Estimated by a model fitted to DFT

Task: estimate the ML-predicted r2SCAN+rVV10 result for Im-3m Mo(110) on top of P4mm BaTiO3(110) (remark: this method failed a lab check: work of separation).
Answer: ideal work of separation 1.86 J/m2

Task: estimate the ML-predicted r2SCAN+rVV10 result for Fm-3m Al(110) on top of P63/mmc Sr(10-11).
Answer: ideal work of separation 1.68 J/m2

Task: estimate the ML-predicted r2SCAN+rVV10 result for Pm-3m TmAu(110) on top of P-4m2 InGaAs2(112) [zincblende (110)] (remark: this method failed a lab check: work of separation).
Answer: ideal work of separation 1.81 J/m2

Task: estimate the ML-predicted r2SCAN+rVV10 result for Pm-3m LaPb3(100) on top of P42/nmc HfO2(100) (remark: this method failed a lab check: work of separation).
Answer: ideal work of separation 1.19 J/m2